Estimates, from a fitted model

# ML-estimated nanoindentation hardness [GPa]
TeSb₂O₅: 3.71
Mn0.97Ni0.03B4: 28.6
Ti₀.₈₂Br₀.₀₈Ta₀.₀₂Ga₁.₀₈ [P4/mmm, No. 123]: 4.46
HfZrMoC3: 21.1
BaTiSi2Mo2: 6.9
CeIrRh: 5.1
Sn2SbGaTe5: 0.94
Au₀.₅₃Pd₀.₄₇: 1.48
BaSi₃: 3.76
Mn₂Nb₅Si: 11.2
Mg₀.₈₇Al₀.₁₃B₂: 16.1
Ca5Sn2As6: 3.25
Co2Ge5: 6.0
PtPd2: 0.78
Be0.19Mg0.81O [Fm-3m]: 9.7
Gd₀.₆ScSi₀.₄Rh₃: 6.2